Machine-learning estimates, not calculations

Compound	Functional	Remark	Ideal work of separation (W_sep) [J/m^2]
Cmcm FeAl6(100) on Pm-3n Cr3Si(110)	ML-predicted r2SCAN+rVV10	-	4.7
tetragonal AgGaSe2(103)/rhombohedral LiRhO2(0001)	ML-predicted r2SCAN+rVV10	-	0.5
orthorhombic BaZnF4(010)/orthorhombic LaScO3(100)	ML-predicted r2SCAN+rVV10	-	1
B2 TmTl(110)/cubic CdTe(110)	ML-predicted r2SCAN+rVV10	this method failed a lab check: work of separation	1.2
F-43m ZnS(100) on Fm-3m NdN(100)	ML-predicted r2SCAN+rVV10	-	1.5
R-3m LiRhO2(0001) on P63mc GaN(10-10)	ML-predicted r2SCAN+rVV10	-	1.5
hexagonal Zr(10-11)/orthorhombic Ag3Sn(100)	ML-predicted r2SCAN+rVV10	-	2.7
Fd-3m LuRh2(110) on Pm-3m SrMg(110)	ML-predicted r2SCAN+rVV10	-	2.7
cubic Pd16S7(110)/rutile-type CoF2(100)	ML-predicted r2SCAN+rVV10	this method failed a lab check: work of separation	0.8
NaCl-type PaN(111)/6H SiC(0001)B	ML-predicted r2SCAN+rVV10	this method failed a lab check: work of separation	4.7
SiO2(001) (P4_12_12)/tetragonal MnF2(100)	ML-predicted r2SCAN+rVV10	-	1.6
tetragonal LaOCl(001)/orthorhombic CaZrO3(010)	ML-predicted r2SCAN+rVV10	-	0.7
cubic MgPd(100)/cubic CaTe(100)	ML-predicted r2SCAN+rVV10	this method failed a lab check: work of separation	1.5
Pm-3n Nb3Sn(111) on Pmn21 Ag3AsS4(010)	ML-predicted r2SCAN+rVV10	this method failed a lab check: work of separation	3.2
tetragonal InBi(001)/hexagonal Co(10-11)	ML-predicted r2SCAN+rVV10	-	1.7
Cu3Au-type HfIr3(110)/monoclinic Sr2Ru3O10(10-1)	ML-predicted r2SCAN+rVV10	-	4.3